Machine-learning estimates.

crystal, space group, case, functional, lattice thermal conductivity (c) [W/(m K)]
orthorhombic Au1 Rb2 Te2, Immm, temp. 300 K, ML-r2SCAN+rVV10, 0.6
TbPO4, P21/m, at 300 K, ML-DFT-r2SCAN, 7